formula, space group, functional, remark, result
Zn9PdSi10P20, I-4, ML-r2SCAN meta-GGA, -, ion-clamped dielectric constant (r²SCAN) 11.7
interface of InAs1−xPx (x = 0.375) with In0.1875Al0.8125As0.25Sb0.75 on InP(110), -, ML-HSE06 + SOC, this method failed a lab check, band offset CBM(In0.1875Al0.8125As0.25Sb0.75) − CBM(InAs0.625P0.375) 0.71 eV
trigonal ZrS2(0001) with an orthorhombic Sr3P4(100) overlayer, -, ML-r2SCAN+rVV10 with HSE06 band edges, -, band offset VBM(Sr3P4) − VBM(ZrS2) 0.83 eV
interface of AgNbO3 with BiAlxY1−xO3 (x = 0.5) on SmScO3(001), -, an ML model of a dielectric-dependent hybrid + SOC, this method failed a lab check, band offset VBM(AgNbO3) − VBM(BiAl0.5Y0.5O3) 0.26 eV